Predictions of a model fitted to DFT for real and hypothetical materials

Within ML-r2SCAN, CaMg<sub>2</sub>S<sub>3</sub> in P-3m1 is found to have a high-frequency dielectric constant ε<sub>∞</sub> (r2SCAN) of 4.87.

Within ML-r²SCAN with HSE06 band edges, Re<sub>2</sub>P on a boron phosphide (001) substrate (remark: this method failed a lab check) is found to have an n-type Schottky barrier of 1.18 eV.

CrSi23O48 in P1 was studied in ML-r2SCAN, where its hole mass equals 28.0 m_0.

Co<sub>8</sub>Ni<sub>3</sub>Ag<sub>5</sub>(0001) surface in R-3m was studied in ML-r2SCAN, where its r2SCAN-calculated sulfur adsorption energy ΔE_S equals -0.48 eV.

K0.5Ag0.5NbO3/LaAl0.5Sc0.5O3 on CaTiO3(001) was studied in an ML model of a dielectric-dependent hybrid + SOC (remark: this method failed a lab check), where its conduction band offset E<sub>c</sub>(LaAl<sub>0.5</sub>Sc<sub>0.5</sub>O<sub>3</sub>) − E<sub>c</sub>(K<sub>0.5</sub>Ag<sub>0.5</sub>NbO<sub>3</sub>) equals 3.32 eV.

Ti<sub>4</sub>MgN<sub>2</sub>(111) surface in Cmcm was studied in ML-RPBE, where its N adsorption energy (RPBE) equals -2.61 eV.

Ce2CoZn2 in C2/m was studied in ML-r2SCAN, where its shear modulus equals 20.3 GPa.

Within ML-r2SCAN, Fe3O5 in Ima2 is found to have a shear modulus of 49.0 GPa.

Within ML-r²SCAN with hybrid band edges, a-Tb<sub>0.8</sub>B<sub>0.2</sub>O<sub>1.5</sub> in contact with gallium nitride (remark: a learned potential made the glass; this method failed a lab check; 4f levels left out) is found to have a ΔE<sub>c</sub> (Tb<sub>0.8</sub>B<sub>0.2</sub>O<sub>1.5</sub> relative to GaN) of 1.80 eV.

Mn<sub>2</sub>PdPt in Cmmm was studied in ML-r2SCAN, where its predicted band gap equals 0.00 eV.

Within ML-r²SCAN+rVV10, the lead fluoride (111)/copper(001) interface (remark: this method failed a lab check) is found to have an ideal work of separation (W<sub>sep</sub>) of 0.71 J m⁻².

Within ML-r2SCAN, Sr<sub>3</sub>Mo<sub>4</sub>O<sub>12</sub>(310) surface in Im-3m is found to have a surface energy per unit area of 1.36 J m⁻².